Estimates, from a fitted model

For each compound: ML-estimated bulk modulus [GPa]; ML-estimated energy of formation [eV per atom]
lanthanum monoxide (LaO): 130 -3.13
Sr2TiSiO6: 180 -3.39
Zr2CN: 240 -1.57
Pb3BeO7: 140 -1.25
KLaAg4SnF10: 49 -2.36
Ta$_{0.78}$Nb$_{0.22}$: 190 -0.04
Ti$_{0.64}$V$_{0.36}$: 120 -0.01
NaEu(FeAs)$_4$: 56 -0.49